Estimates from a network trained on simulations for known or invented materials:

β-Al0.5Ga1.5O3/β-Al0.75In0.25GaO3 on β-Ga2O3(010) by an ML model of a dielectric-dependent hybrid with spin–orbit coupling (remark: this method failed a lab check) -> conduction band offset (β-Al0.75In0.25GaO3 relative to β-Al0.5Ga1.5O3) 0.0 eV
Ba0.5Ca0.5SnO3/NaSbO3 heterostructure on KTaO3(001) by an ML model of a dielectric-dependent hybrid with spin–orbit coupling (remark: this method failed a lab check) -> conduction band offset (NaSbO3 relative to Ba0.5Ca0.5SnO3) -1.4 eV
BiAlO3/LaInO3 heterostructure on LaInO3(001) by an ML model of a dielectric-dependent hybrid with spin–orbit coupling (remark: this method failed a lab check) -> conduction band offset (LaInO3 relative to BiAlO3) 1.8 eV
β-Al0.5In0.5GaO3/β-In0.25Ga1.75O3 heterostructure on β-Al1.25In0.5Ga0.25O3(−201) by an ML model of a dielectric-dependent hybrid with spin–orbit coupling (remark: this method failed a lab check) -> conduction band offset (β-In0.25Ga1.75O3 relative to β-Al0.5In0.5GaO3) -0.2 eV
β-Al0.75In0.5Ga0.75O3/β-Al1.25Ga0.75O3 heterostructure on β-In0.25Ga1.75O3(001) by an ML model of a dielectric-dependent hybrid with spin–orbit coupling (remark: this method failed a lab check) -> conduction band offset (β-Al1.25Ga0.75O3 relative to β-Al0.75In0.5Ga0.75O3) 0.9 eV
K0.5Ag0.5NbO3/LaScO3 heterostructure on LSAT(001) by an ML model of a dielectric-dependent hybrid with spin–orbit coupling (remark: this method failed a lab check) -> conduction band offset (LaScO3 relative to K0.5Ag0.5NbO3) 3.3 eV
La0.5Bi0.5Al0.25Sc0.75O3/BiAl0.25Sc0.75O3 heterostructure on BaTiO3(001) by an ML model of a dielectric-dependent hybrid with spin–orbit coupling (remark: this method failed a lab check) -> conduction band offset (BiAl0.25Sc0.75O3 relative to La0.5Bi0.5Al0.25Sc0.75O3) -0.2 eV
La0.5Bi0.5Al0.25Sc0.75O3/KTaO3 heterostructure on PrScO3(001) by an ML model of a dielectric-dependent hybrid with spin–orbit coupling (remark: this method failed a lab check) -> conduction band offset (KTaO3 relative to La0.5Bi0.5Al0.25Sc0.75O3) -0.9 eV
LaAl0.75Sc0.25O3/BiAlO3 heterostructure on LaAlO3(001) by an ML model of a dielectric-dependent hybrid with spin–orbit coupling (remark: this method failed a lab check) -> conduction band offset (BiAlO3 relative to LaAl0.75Sc0.25O3) -2.0 eV
β-Ga2O3/β-Al0.25Ga1.75O3 heterostructure on β-Al0.5In0.25Ga1.25O3(010) by an ML model of a dielectric-dependent hybrid with spin–orbit coupling (remark: this method failed a lab check) -> conduction band offset (β-Al0.25Ga1.75O3 relative to β-Ga2O3) 0.2 eV
β-Al0.75In0.5Ga0.75O3/β-AlIn0.5Ga0.5O3 heterostructure on β-Al1.5In0.25Ga0.25O3(001) by an ML model of a dielectric-dependent hybrid with spin–orbit coupling (remark: this method failed a lab check) -> conduction band offset (β-AlIn0.5Ga0.5O3 relative to β-Al0.75In0.5Ga0.75O3) 0.1 eV
LaScO3/BaSnO3 heterostructure on GdScO3(001) by an ML model of a dielectric-dependent hybrid with spin–orbit coupling (remark: this method failed a lab check) -> conduction band offset (BaSnO3 relative to LaScO3) -3.3 eV
β-In0.5Ga1.5O3/β-Al1.5In0.25Ga0.25O3 heterostructure on β-In0.25Ga1.75O3(−201) by an ML model of a dielectric-dependent hybrid with spin–orbit coupling (remark: this method failed a lab check) -> conduction band offset (β-Al1.5In0.25Ga0.25O3 relative to β-In0.5Ga1.5O3) 1.0 eV
AgNbO3/Sr0.5Pb0.5Sn0.5Ti0.5O3 heterostructure on AgNbO3(001) by an ML model of a dielectric-dependent hybrid with spin–orbit coupling (remark: this method failed a lab check) -> conduction band offset (Sr0.5Pb0.5Sn0.5Ti0.5O3 relative to AgNbO3) 1.6 eV
CaSnO3/Sr0.5Ca0.5ZrO3 heterostructure on SrTiO3(001) by an ML model of a dielectric-dependent hybrid with spin–orbit coupling (remark: this method failed a lab check) -> conduction band offset (Sr0.5Ca0.5ZrO3 relative to CaSnO3) 1.2 eV
YGaO3/Sr0.5Pb0.5HfO3 heterostructure on LaInO3(001) by an ML model of a dielectric-dependent hybrid with spin–orbit coupling (remark: this method failed a lab check) -> conduction band offset (Sr0.5Pb0.5HfO3 relative to YGaO3) -0.1 eV
β-In0.25Ga1.75O3/β-Al0.75Ga1.25O3 heterostructure on β-Al0.75Ga1.25O3(010) by an ML model of a dielectric-dependent hybrid with spin–orbit coupling (remark: this method failed a lab check) -> conduction band offset (β-Al0.75Ga1.25O3 relative to β-In0.25Ga1.75O3) 1.1 eV
LaSc0.5Lu0.5O3/Ba0.5Sr0.5Hf0.5Ge0.5O3 heterostructure on SrSnO3(001) by an ML model of a dielectric-dependent hybrid with spin–orbit coupling (remark: this method failed a lab check) -> conduction band offset (Ba0.5Sr0.5Hf0.5Ge0.5O3 relative to LaSc0.5Lu0.5O3) -0.4 eV
β-Al0.25In0.5Ga1.25O3/β-Al0.75Ga1.25O3 on β-Al0.25In0.5Ga1.25O3(010) by an ML model of a dielectric-dependent hybrid with spin–orbit coupling (remark: this method failed a lab check) -> conduction band offset (β-Al0.75Ga1.25O3 relative to β-Al0.25In0.5Ga1.25O3) 0.9 eV
β-Al0.75In0.25GaO3/β-Al0.5In0.5GaO3 on β-Al0.25Ga1.75O3(001) by an ML model of a dielectric-dependent hybrid with spin–orbit coupling (remark: this method failed a lab check) -> conduction band offset (β-Al0.5In0.5GaO3 relative to β-Al0.75In0.25GaO3) -0.5 eV
SrTi0.25Ge0.75O3/KTaO3 heterostructure on NdScO3(001) by an ML model of a dielectric-dependent hybrid with spin–orbit coupling (remark: this method failed a lab check) -> conduction band offset (KTaO3 relative to SrTi0.25Ge0.75O3) -0.3 eV
SrZr0.5Hf0.5O3/Ca0.5Pb0.5SnO3 heterostructure on Ba0.5Pb0.5TiO3(001) by an ML model of a dielectric-dependent hybrid with spin–orbit coupling (remark: this method failed a lab check) -> conduction band offset (Ca0.5Pb0.5SnO3 relative to SrZr0.5Hf0.5O3) -1.5 eV
PbTiO3/BiLuO3 on SrTiO3(001) by an ML model of a dielectric-dependent hybrid with spin–orbit coupling (remark: this method failed a lab check) -> conduction band offset (BiLuO3 relative to PbTiO3) 1.3 eV
LaAl0.5Sc0.5O3/AgNbO3 on KTaO3(001) by an ML model of a dielectric-dependent hybrid with spin–orbit coupling (remark: this method failed a lab check) -> conduction band offset (AgNbO3 relative to LaAl0.5Sc0.5O3) -3.2 eV